Within ML-r²SCAN, Ca4Mg2Ga9Ag4As [P321] is found to have a visible light transmittance of a 10 nm film of 21 %.

La2Ni5Se3 [Ibam] was studied in ML-r²SCAN, where its visible light transmittance of a 10 nm film equals 35 %.

Rh3Ba [P63/mmc] was studied in ML-r²SCAN, where its visible light transmittance of a 10 nm film equals 23 %.

Within ML-r²SCAN, La2Mg3Cu3Ge3 [P-62m] is found to have a visible light transmittance of a 10 nm film of 23 %.

Within ML-r²SCAN, Y3RhZn2 [Cmmm] is found to have a visible light transmittance of a 10 nm film of 36 %.

Mg8Ga6As [R-3] was studied in ML-r²SCAN, where its visible light transmittance of a 10 nm film equals 15 %.

Within ML-r²SCAN, CaSbGe3 [Cm] is found to have a visible light transmittance of a 10 nm film of 20 %.

Within ML-r²SCAN, BaZnNi3 [Pm-3m] is found to have a visible light transmittance of a 10 nm film of 29 %.

Within ML-r²SCAN, La3Ir7As4 [C2/m] is found to have a visible light transmittance of a 10 nm film of 22 %.

Within ML-r²SCAN, Sc5NbC4 [C2/m] is found to have a visible light transmittance of a 10 nm film of 38 %.

Within ML-r²SCAN, Sc3TiAs4 [P3m1] is found to have a visible light transmittance of a 10 nm film of 29 %.

Within ML-r²SCAN, IrBiMg2 [P4/mmm] is found to have a visible light transmittance of a 10 nm film of 34 %.

Mg3Cu [Pnma] was studied in ML-r²SCAN, where its visible light transmittance of a 10 nm film equals 22 %.

Within ML-r²SCAN, SrNi2Zr9 [I41/amd] is found to have a visible light transmittance of a 10 nm film of 22 %.

Within ML-r²SCAN, Al3Sn3Ge2Pt19 [P-42m] is found to have a visible light transmittance of a 10 nm film of 12 %.

Within ML-r²SCAN, Pd5FeAg4 [I-4] is found to have a visible light transmittance of a 10 nm film of 25 %.

Co3PtGa4 [R3] was studied in ML-r²SCAN, where its visible light transmittance of a 10 nm film equals 23 %.

Within ML-r²SCAN, V2RuNi3 [P63/mmc] is found to have a visible light transmittance of a 10 nm film of 10 %.

Within ML-r²SCAN, CrPd6Au [P4/mmm] is found to have a visible light transmittance of a 10 nm film of 24 %.

Within ML-r²SCAN, LaIr [Cmcm] is found to have a visible light transmittance of a 10 nm film of 15 %.

Within ML-r2SCAN+rVV10, RbCa3Ag5SnBi6 [P-3m1] is found to have a visible light transmittance of a 10 nm film of 22 %.

ordered Mg0.5Zn0.5HfRh2 [R-3m] was studied in ML-r²SCAN, where its visible light transmittance of a 10 nm film equals 39 %.

Mg4Al6In4GaSn3 [P4/mmm] was studied in ML-r²SCAN, where its visible light transmittance of a 10 nm film equals 11 %.

Ba2Mn4AgSn3 [P-4m2] was studied in ML-r²SCAN, where its visible light transmittance of a 10 nm film equals 29 %.

ZrNiGa2 [P4/mmm] was studied in ML-r²SCAN, where its visible light transmittance of a 10 nm film equals 27 %.

Within ML-r²SCAN, SrY3ScIn4Pd [P-6] is found to have a visible light transmittance of a 10 nm film of 29 %.

Within ML-r²SCAN, Sc4Sb2AsS [P2/m] is found to have a visible light transmittance of a 10 nm film of 36 %.

ZrNiCu2 [P4/mmm] was studied in ML-r²SCAN, where its visible light transmittance of a 10 nm film equals 17 %.

Zr9AlCu15Ag [P-3m1] was studied in ML-r²SCAN, where its visible light transmittance of a 10 nm film equals 25 %.

Within ML-r²SCAN, Zr2HfPd [P4/mmm] is found to have a visible light transmittance of a 10 nm film of 23 %.

Ba4Zn2GaSi5 [P-6m2] was studied in ML-r²SCAN, where its visible light transmittance of a 10 nm film equals 42 %.

Within ML-r²SCAN, Zn2SnCuN [P4/mmm] is found to have a visible light transmittance of a 10 nm film of 28 %.